cubic PtP3 in Im-3
functional: ML-DFT-r2SCAN
remark: without LO-TO splitting
highest zone-center phonon frequency: 450 cm⁻¹

C6H12N2S4 in P6322
functional: ML-DFT-r2SCAN
remark: without LO-TO splitting
highest zone-center phonon frequency: 3376 cm⁻¹

Ti2AlCuNi2SbAs2 in I-42d
functional: ML-DFT-r2SCAN
remark: without LO-TO splitting
highest zone-center phonon frequency: 324 cm⁻¹

triclinic CsSiAsTe in P-1
functional: ML-r²SCAN+rVV10
remark: without LO-TO splitting
highest zone-center phonon frequency: 453 cm⁻¹

triclinic C10H16Li4N2O10 in P-1
functional: ML-DFT-r2SCAN
remark: without LO-TO splitting
highest zone-center phonon frequency: 3495 cm⁻¹

tetragonal BaSr3Ag8Se6S2 in I41/amd
functional: ML-r²SCAN+rVV10
remark: without LO-TO splitting
highest zone-center phonon frequency: 275 cm⁻¹

rhombohedral scandium(III) fluoride in R-3c
functional: ML-PBEsol+U
remark: without LO-TO splitting
highest zone-center phonon frequency: 607 cm⁻¹

triclinic ZnIn4TeAs2P2 in P-1
functional: ML-r²SCANh
remark: without LO-TO splitting
highest zone-center phonon frequency: 328 cm⁻¹

monoclinic BaCuAs2O7 in P21/c
functional: ML-DFT-r2SCAN
remark: without LO-TO splitting
highest zone-center phonon frequency: 917 cm⁻¹

orthorhombic BiCuPdS3 in P212121
functional: ML-DFT-r2SCAN
remark: without LO-TO splitting
highest zone-center phonon frequency: 353 cm⁻¹

SrNd2FeSbO8 in Pnma
functional: ML-r²SCAN0
remark: without LO-TO splitting
highest zone-center phonon frequency: 751 cm⁻¹

monoclinic NiHf2O5 in C2/m
functional: ML-r²SCAN+U
remark: without LO-TO splitting
highest zone-center phonon frequency: 772 cm⁻¹

YTaS4 in I41/a
functional: ML-DFT-r2SCAN
remark: without LO-TO splitting
highest zone-center phonon frequency: 426 cm⁻¹

trigonal FeTiSbO6 in P312
functional: ML-r²SCAN+U
remark: without LO-TO splitting
highest zone-center phonon frequency: 730 cm⁻¹

Y4Sb4MoW3O24 in P2/c
functional: ML-r²SCANh
remark: without LO-TO splitting
highest zone-center phonon frequency: 993 cm⁻¹

low-temperature LaIr2Si2
functional: ML-DFT-r2SCAN
remark: without LO-TO splitting
highest zone-center phonon frequency: 397 cm⁻¹

trigonal CsCaBe2(BO3)2Cl in P-31c
functional: ML-DFT-r2SCAN
remark: without LO-TO splitting
highest zone-center phonon frequency: 1318 cm⁻¹

orthorhombic scandium orthotantalate in Imm2
functional: ML-DFT-r2SCAN
remark: without LO-TO splitting
highest zone-center phonon frequency: 807 cm⁻¹

orthorhombic Ag3NbS4 in Pmn21
functional: ML-HSEsol
remark: without LO-TO splitting
highest zone-center phonon frequency: 438 cm⁻¹

orthorhombic PbSbO2Br in Cmcm
functional: ML-DFT-r2SCAN
remark: without LO-TO splitting
highest zone-center phonon frequency: 575 cm⁻¹

KTl2GeP3O7 in P1
functional: ML-DFT-r2SCAN
remark: without LO-TO splitting
highest zone-center phonon frequency: 1093 cm⁻¹

orthorhombic Na2AgWN3 in P21212
functional: ML-DFT-r2SCAN
remark: without LO-TO splitting
highest zone-center phonon frequency: 1004 cm⁻¹

triclinic UW7Sb16O48 in P1
functional: ML-DFT-r2SCAN
remark: without LO-TO splitting
highest zone-center phonon frequency: 953 cm⁻¹

monoclinic K2LiNpS4 in P2/m
functional: ML-DFT-r2SCAN
remark: without LO-TO splitting
highest zone-center phonon frequency: 341 cm⁻¹

triclinic RbScHBSb2O9 in P-1
functional: ML-DFT-r2SCAN
remark: without LO-TO splitting
highest zone-center phonon frequency: 3072 cm⁻¹

Pb4Hf3TiO12 in Pm
functional: ML-DFT-r2SCAN
remark: without LO-TO splitting
highest zone-center phonon frequency: 784 cm⁻¹

tetragonal Ga4GeAs2Te in I-42m
functional: ML-r²SCAN+rVV10
remark: without LO-TO splitting
highest zone-center phonon frequency: 287 cm⁻¹

tetragonal NbV4Cu2O2F17 in I-4
functional: ML-r²SCAN+U
remark: without LO-TO splitting
highest zone-center phonon frequency: 774 cm⁻¹

orthorhombic InCuScOS2 in Cmcm
functional: ML-DFT-r2SCAN
remark: without LO-TO splitting
highest zone-center phonon frequency: 511 cm⁻¹

MgTi2O5 in Cmcm
functional: ML-r²SCAN+U
remark: without LO-TO splitting
highest zone-center phonon frequency: 818 cm⁻¹

hexagonal TmInO3 in P63cm
functional: ML-DFT-r2SCAN
remark: without LO-TO splitting
highest zone-center phonon frequency: 652 cm⁻¹

trigonal Li4V6Cr3Cu2Se12S6 in P-3m1
functional: ML-DFT-r2SCAN
remark: without LO-TO splitting
highest zone-center phonon frequency: 410 cm⁻¹